Surrogate-model predictions

When a film of MgAg(110) on CoGe(100) is calculated with estimated r2SCAN+rVV10, the separation work is 2.29 J/m^2.

We ran estimated r2SCAN+rVV10 on a film of Sr₂Ru₃O₁₀(100) on PtSb(10-10) and found that its separation work is 1.18 J/m^2.

We ran estimated r2SCAN+rVV10 on a film of Nb₃Au(100) on AuZn(100) and found that its separation work is 3.46 J/m^2.

When a film of Bi₂OS₂(001) on Cu₃TaTe₄(100) is calculated with estimated r2SCAN+rVV10, the separation work is 0.54 J/m^2.

We ran estimated r2SCAN+rVV10 on a film of ZrH₂(112) on TaC(100) and found that its separation work is 2.15 J/m^2.

We ran estimated r2SCAN+rVV10 on Cmcm TiSi2(010) on Fd-3m ScNi2(100) and found that its separation work is 4.45 J/m^2.

When Tl(0001) on La2SiO5(−101) (X1 oxyorthosilicate structure) is calculated with estimated r2SCAN+rVV10 (remark: this method failed a lab check: a work of adhesion's change between two substrates), the ideal work of separation (W_sep) is 0.48 J/m^2.

When a film of Sr(10-10) on PtCoO₂(0001) is calculated with estimated r2SCAN+rVV10, the separation work is 4.57 J/m^2.

We ran estimated r2SCAN+rVV10 on a film of KrF₂(101) on LaCuO₂(01-12) and found that its separation work is 2.19 J/m^2.

We ran estimated r2SCAN+rVV10 on a film of hexagonal CdS(0001)B on CaAgAs(10-10) and found that its separation work is 1.33 J/m^2.

We ran estimated r2SCAN+rVV10 on Cmcm SrSn(010) on Cmcm Ca3VN3(001) (remark: this method failed a lab check: work of separation) and found that its separation work is 0.76 J/m^2.

We ran estimated r2SCAN+rVV10 on a film of Ta₂AlC(0001) on MgAg(110) and found that its separation work is 3.43 J/m^2.

When a film of WN(10-10) on NiGe(001) is calculated with estimated r2SCAN+rVV10, the separation work is 1.3 J/m^2.

When a film of Mo₃Ga(111) on TlErS₂(0001) is calculated with estimated r2SCAN+rVV10 (remark: this method failed a lab check: work of separation), the separation work is 1.49 J/m^2.

When Re(0001) on BeO(11−20) (wurtzite structure) is calculated with estimated r2SCAN+rVV10 (remark: this method failed a lab check: a work of adhesion's change between two substrates), the ideal work of separation (W_sep) is 1.12 J/m^2.

We ran estimated r2SCAN+rVV10 on P6/mmm NdGa2(0001) on Fm-3m Rh(110) and found that its separation work is 4.49 J/m^2.

We ran estimated r2SCAN+rVV10 on a film of FePt(101) on Mg₂Sn(110) (remark: this method failed a lab check: work of separation) and found that its separation work is 2.48 J/m^2.

When a film of Cu(100) on SrAgP(0001) is calculated with estimated r2SCAN+rVV10 (remark: this method failed a lab check: work of separation), the separation work is 1.95 J/m^2.

When a film of TiRu(111) on CoSn(10-10) is calculated with estimated r2SCAN+rVV10, the separation work is 3.45 J/m^2.

When TaN(11−20) (ε-TaN type) with a Sr(111) overlayer is calculated with estimated r2SCAN+rVV10 (remark: this method has passed no lab check, and failed one on pairs that react), the ideal work of separation (W_sep) is 1.94 J/m^2.

We ran estimated r2SCAN+rVV10 on a film of Ru(10-10) on CaZrO₃(010) (remark: this method failed a lab check: work of separation) and found that its separation work is 1.91 J/m^2.

When a film of Mo₃Te₄(10-11) on Zr₂InN(0001) is calculated with estimated r2SCAN+rVV10, the separation work is 2.21 J/m^2.

When a film of LaCd(100) on LiF(100) is calculated with estimated r2SCAN+rVV10 (remark: this method failed a lab check: work of separation), the separation work is 0.44 J/m^2.

We ran estimated r2SCAN+rVV10 on Pa-3 PdAs2(110) on I-42m Cu2CdSiTe4(001) (remark: this method failed a lab check: work of separation) and found that its separation work is 0.68 J/m^2.

We ran estimated r2SCAN+rVV10 on a film of Ta₂AlC(0001) on rock-salt NbN(100) and found that its separation work is 3.4 J/m^2.

We ran estimated r2SCAN+rVV10 on a film of Be(0001) on RbYS₂(0001) (remark: this method failed a lab check: work of separation) and found that its separation work is 0.38 J/m^2.

We ran estimated r2SCAN+rVV10 on a film of TeO₃(01-12) on Ba₂HfS₄(001) and found that its separation work is 1.91 J/m^2.

We ran estimated r2SCAN+rVV10 on a film of Fe₄N(111) on Ir₃Si(101) and found that its separation work is 5.34 J/m^2.

We ran estimated r2SCAN+rVV10 on a film of ZrIr₃(110) on PtIn₂(110) and found that its separation work is 3.26 J/m^2.

We ran estimated r2SCAN+rVV10 on a film of BaNbO₃(100) on Co₂FeAl(100) and found that its separation work is 3.98 J/m^2.

When a film of Pt₂Si₃(10-10) on CuSbS₂(001) is calculated with estimated r2SCAN+rVV10 (remark: this method failed a lab check: work of separation), the separation work is 1 J/m^2.

We ran estimated r2SCAN+rVV10 on a film of NiB(010) on Sr₃V₂O₈(0001) (remark: this method failed a lab check: work of separation) and found that its separation work is 0.5 J/m^2.